Ce4C3 (space group P6/mmm)
functional: ML-r2SCAN
largest atomic moment: 0.59 μB

orthorhombic Cu$_{2}$MoO$_{6}$ (space group Fddd, #70)
functional: ML-r2SCAN
highest polar longitudinal frequency: 953 cm-1

orthorhombic TlNbB$_{2}$S$_{6}$ (space group Pna2$_{1}$, #33)
functional: ML-r2SCAN
estimated gap slope with log volume: 1.48 eV

α-BaCu$_{2}$Se$_{2}$, point defect $\mathrm{Eu_{Ba}}$
functional: ML-HSE06
remark: further charges may be stable
transition level below conduction band (0/-1): 0.42 eV

triclinic C$_{8}$H$_{30}$Cl$_{4}$O$_{24}$Y$_{2}$ (space group P-1, #2)
functional: ML-r2SCAN+rVV10 shifted to the HSE06 gap
birefringence at 589 nm: 0.095

CsRbNaAs (space group P-3m1)
functional: ML-r2SCAN+rVV10
universal anisotropy index: 0.72

rhombohedral YZr$_{3}$Ru$_{4}$ (space group R-3m, #166)
functional: ML-r2SCAN
interband ε2 (5 eV): 13.3

rhombohedral Ag$_{2}$GeSeO$_{6}$ (space group R3, #146)
functional: ML-r2SCAN+SOC
valence spin splitting: 15.62 meV

triclinic ordered Sr$_{1.5}$Ca$_{1.5}$ZnO$_{4}$ (space group P1, #1)
functional: ML-r2SCAN
estimated gap slope with log volume: -4.15 eV

AuCu3 on α-Ga2O3(0001)
functional: ML-r2SCAN with HSE06 band edges
remark: this method failed a lab check
hole barrier: 2.83 eV

triclinic ordered Ta$_{0.5}$Nb$_{0.5}$CrInO$_{7}$ (space group P-1, #2)
functional: ML-HSE06
estimated least direct gap: 3.79 eV

tetragonal MgScCu$_{4}$Zn$_{2}$ (space group I-4m2, #119)
functional: ML-r2SCAN
Debye temperature: 325 K

monoclinic CuNiHgS$_{3}$ (space group C2/m, #12)
functional: ML-r2SCAN
reflectance (550 nm): 36.3 %

monoclinic ZnHfO$_{3}$ (space group P2$_{1}$, #4), point defect $\mathrm{N_{O}}$, at the defect's most favorable μ limit
functional: ML-r2SCAN with HSE06 band edges
remark: further charges may be stable
formation energy with Fermi level at valence band top (charge -1): 4.57 eV

tetragonal La$_{3}$YPd$_{4}$ (space group P4/mmm, #123)
functional: ML-r2SCAN
states at the Fermi level: 0.705 per eV per atom

cubic Na$_{6}$Sb$_{4}$O$_{12}$Te$_{3}$ (space group Fd-3m, #227)
functional: ML-r2SCAN shifted to the HSE06 gap
direct absorption at 589 nm: 3.2 per μm